WTaSrO6 in P31c was studied in ML-r2SCAN, where its predicted band gap equals 0.5 eV. Within ML-PBEsol, CaGe3Ir2Pt3 in Pnma is found to have a shear modulus of 64 GPa. C13H13FO4S in P-1 was studied in ML-r²SCAN+rVV10, where its hole mass equals 11 m_e. the Ga3MgY5(10-12) surface in P63/mcm was studied in ML-r2SCAN, where its surface energy equals 1.1 J/m2.